Properties predicted by machine learning for real and hypothetical materials (not simulated directly)

| Formula | Space group | Method | Cohesive energy [eV/atom] |
|---|---|---|---|
| Ni4GaPd7 | I-42m | ML-r²SCAN | 4.3 |
| Hf2FePt5 | Pbam | ML-r²SCAN | 6.7 |